Estimates, from a fitted model

Columns: ML-estimated Debye θ [kelvin]; ML-estimated atomic volume [Å³]
K2 P2 S7 Y1: 225 25.6
GePdSe3: 177 24.1
Ba2 S1 Te1: 194 37.4
V1.13Se1.19Te0.81: 192 21.4
Y2Ga6Ni7: 369 14.81
Bi2 Na2 Se3 Te1 (C2): 187 28.2
LuGe2Ru: 266 17.56
RbAu4Eu6: 130 32.9
tantalum tin silicide TaSn2Si2: 312 19.37
Zr1.6Y0.4Cu intermetallic (I4/mmm): 270 20.2
Fe1 Nb1 Ta1 V1 W1: 325 15.36
magnesium platinum palladium antimonide Mg0.72Pt0.28Pd1.25Sb: 208 18.31
lithium sodium cobalt oxide Li0.012Na0.588CoO2: 373 10.80
Co0.43Rh1.57 intermetallic: 450 13.32
Li3Zn2SbSe6: 230 23.6
Nd2Pt: 174 26.8